Values estimated by a neural network for materials that may not exist (not simulated directly)

Within ML-r2SCAN with hybrid band edges, GaN with an a-Si0.9Sr0.1O1.16N0.5 overlayer (remark: a learned potential made the glass; this method failed a lab check) is found to have an electron barrier of 3.1 eV.